A fitted model's guesses for possibly hypothetical materials (not calculations).

With ML-r²SCAN with HSE06's shift, we obtain for amorphous W89La7Ni4 oxide (remark: a learned potential made the glass; this method failed a lab check) a predicted Tauc gap of 4.04 eV.
Calculations on amorphous La53Zr47 oxide with ML-r²SCAN with HSE06's shift (remark: a learned potential made the glass; this method failed a lab check) yield a predicted Tauc gap of 5.20 eV.